Surrogate-model predictions

crystal	space group	system	method	result
wurtzite GaN	-	interstitial C next to interstitial N	ML-HSE06	association energy for C_i(0) + N_i(-1) → C_i–N_i(-1) 2.02 eV
HfO2	Pca21	1NN complex of substitutional La on the Hf site with N at an interstitial site	ML-predicted HSE06	binding energy (positive if they attract) (between neutral defects) 2.33 eV
3C-SiC	-	complex of an Ag atom occupying a C site and substitutional Be on the Si sublattice	estimated HSE06	energy released by the reaction Ag_C(0) + Be_Si(-1) → Ag_C–Be_Si(-1) 2.92 eV
silicon	-	complex of P substituting for Si and Sr substituting for Si	ML-predicted HSE06	binding energy (positive if they attract) (Fermi level at the conduction band's bottom) 1.54 eV